Estimated by a model fitted to DFT

surrogate HSE run on monoclinic ZrO2 [P21/c], Al on Zr's site next to Te on O's site (remark: shallow levels aren't counted) finished: (+5/+7) transition level above the valence band = 0.28 eV
surrogate HSE run on HfO2 [Pca21], Ba on Hf's site next to Ta on Hf's site finished: Eb (neutral defects, energy released on pairing) = 3.61 eV
surrogate HSE run on rutile GeO₂, nearest-neighbor B_Ge–Be_Ge pair finished: Eb (EF at the VBM, energy released on pairing) = 1.07 eV
estimated HSE run on 4H-SiC [P63mc], vanadium (V, which isn't a vacancy) on Si's site next to vanadium (V, which isn't a vacancy) on Si's site (remark: shallow levels aren't counted) finished: (0/+1) donor level above the valence band = 0.93 eV